Surrogate-model predictions

ML-predicted HSE06 predicts that a Cr-for-C substitution next to an O interstitial defect (Cr_{C}–O_{i}) in 4H-carborundum has a binding energy (positive if they attract) (Fermi level at mid-gap) of 1.27 eV.

surrogate HSE06 predicts that a S-for-O substitution next to a Sb-for-Si substitution (S_{O}–Sb_{Si}) in quartz (silicon dioxide) [P3_221, trigonal] has a binding energy (positive if they attract) (between neutral defects) of 1.2 eV.

surrogate HSE06 predicts that Ca on Ge's site next to a vacancy of Ge in alpha-quartz GeO2 [P3121] has a binding energy (positive if they attract) (Ca_Ge(+1) + v_Ge(0) → Ca_Ge–v_Ge(+1)) of 3.76 eV.

estimated HSE06 gives a Mn interstitial defect next to a Ni interstitial defect (Mn_{i}–Ni_{i}) in diamond cubic elemental silicon a binding energy (positive if they attract) (Mn_i(+1) + Ni_i(0) → Mn_i–Ni_i(+1)) of 0.32 eV.

ML-predicted HSE06 predicts that a Cu-for-Hf substitution next to a N-for-O substitution (Cu_{Hf}–N_{O}) in zircon-type hafnium orthosilicate has a binding energy (positive if they attract) (Cu_Hf(-1) + N_O(+2) → Cu_Hf–N_O(+1)) of 3.75 eV.

ML-predicted HSE06 gives Hf on Sn's site next to interstitial C in rutile SnO2 [P42/mnm] a binding energy (positive if they attract) (Hf_Sn(0) + C_i(+2) → Hf_Sn–C_i(+2)) of 0.47 eV.

ML-predicted HSE06 gives a Ge-for-Mo substitution next to a Ti-for-Mo substitution (Ge_{Mo}–Ti_{Mo}) in 2H-molybdenum(IV) sulfide [P6_3/mmc, hexagonal] a binding energy (positive if they attract) (Ge_Mo(0) + Ti_Mo(-1) → Ge_Mo–Ti_Mo(-1)) of 0.17 eV.

ML-predicted HSE06 gives a La-for-In substitution next to an Y-for-Zn substitution (La_{In}–Y_{Zn}) in monoclinic indium gallium zinc oxide (InGaZnO4) [P2/m, monoclinic] (an ordered alloy) a binding energy (positive if they attract) (Fermi level at the conduction band's bottom) of 0.07 eV.